Estimated by a model fitted to DFT

We ran ML-estimated r2SCAN+rVV10 on V(110) [Im-3m] on a ZrPtGe(100) [Pnma] substrate and found that its separation work is 3.9 J/m^2.